Task: estimate the ML-r2SCAN meta-GGA result for Po4C2O (space group C2/m).
Answer: absorptive part of the interband relative permittivity at 0.5 eV 15.8

Task: estimate the ML-r2SCAN meta-GGA result for Ti2FeB (space group P4/mmm, tetragonal).
Answer: absorptive part of the interband relative permittivity at 0.5 eV 43.6

Task: estimate the ML-r2SCAN meta-GGA result for Sc2ZrGaN (space group P4/mmm, tetragonal).
Answer: absorptive part of the interband relative permittivity at 0.5 eV 2.35

Q: What does ML-r2SCAN+rVV10 give for Ba2Pd6BiMo (space group C2/m, monoclinic)?
A: The absorptive part of the interband relative permittivity at 0.5 eV is 40.4.

Q: What does ML-r2SCAN meta-GGA give for SrLa2Ni10Ge2S4 (space group P-3m1, trigonal)?
A: The absorptive part of the interband relative permittivity at 0.5 eV is 44.0.

Task: estimate the ML-r2SCAN+rVV10 result for NpSbS (space group P4/nmm).
Answer: absorptive part of the interband relative permittivity at 0.5 eV 21.1

Task: estimate the ML-r2SCAN meta-GGA result for Ca2Mg2CGa2 (space group I4/mmm, tetragonal).
Answer: absorptive part of the interband relative permittivity at 0.5 eV 23.0

Task: estimate the ML-r2SCAN meta-GGA result for MoNi5Ge (space group P4/mmm).
Answer: absorptive part of the interband relative permittivity at 0.5 eV 64

Task: estimate the ML-r2SCAN meta-GGA result for Co2ZrRh (space group Fm-3m, cubic).
Answer: absorptive part of the interband relative permittivity at 0.5 eV 30.9

Task: estimate the ML-r2SCAN meta-GGA result for W14RhSb (space group Cmmm, orthorhombic).
Answer: absorptive part of the interband relative permittivity at 0.5 eV 77

Task: estimate the ML-r2SCAN meta-GGA result for Ca3Ag9Al2 (space group Immm, orthorhombic).
Answer: absorptive part of the interband relative permittivity at 0.5 eV 115

Task: estimate the ML-r2SCAN meta-GGA result for TiPtZn6 (space group P4/mmm).
Answer: absorptive part of the interband relative permittivity at 0.5 eV 40.1

Q: What does ML-r2SCAN+rVV10 give for NiSbTe4 (space group P2/m)?
A: The absorptive part of the interband relative permittivity at 0.5 eV is 54.

Task: estimate the ML-r2SCAN+rVV10 result for YAg2Mg3Se6 (space group C2/m, monoclinic).
Answer: absorptive part of the interband relative permittivity at 0.5 eV 12.9

Q: What does ML-r2SCAN meta-GGA give for Hf5Ta3Cr2Cu10Ge20 (space group P2/m, monoclinic)?
A: The absorptive part of the interband relative permittivity at 0.5 eV is 53.

Task: estimate the ML-r2SCAN meta-GGA result for Li2Mn4V3S12 (space group Aem2, orthorhombic).
Answer: absorptive part of the interband relative permittivity at 0.5 eV 10.6

Q: What does ML-r2SCAN+rVV10 give for Sr4Gd15Y5Ge6Se18 (space group P-3m1)?
A: The absorptive part of the interband relative permittivity at 0.5 eV is 18.5.

Task: estimate the ML-r2SCAN meta-GGA result for Ba3Cu3Zn8 (space group Immm, orthorhombic).
Answer: absorptive part of the interband relative permittivity at 0.5 eV 71

Task: estimate the ML-r2SCAN meta-GGA result for Sc2Ti4Ni2PdRh (space group P4mm, tetragonal).
Answer: absorptive part of the interband relative permittivity at 0.5 eV 67

Q: What does ML-r2SCAN meta-GGA give for Y16Bi21Sb3Pd32 (space group Amm2, orthorhombic)?
A: The absorptive part of the interband relative permittivity at 0.5 eV is 62.

Q: What does ML-r2SCAN meta-GGA give for Pt8Pd2Sb (space group C2/m, monoclinic)?
A: The absorptive part of the interband relative permittivity at 0.5 eV is 162.

Q: What does ML-r2SCAN meta-GGA give for TlNiP2 (space group Immm, orthorhombic)?
A: The absorptive part of the interband relative permittivity at 0.5 eV is 23.8.

Task: estimate the ML-r2SCAN meta-GGA result for Mg3Ru2Sn (space group P4/mmm, tetragonal).
Answer: absorptive part of the interband relative permittivity at 0.5 eV 51

Q: What does ML-r2SCAN meta-GGA give for BaMg7Al5 (space group Imm2, orthorhombic)?
A: The absorptive part of the interband relative permittivity at 0.5 eV is 137.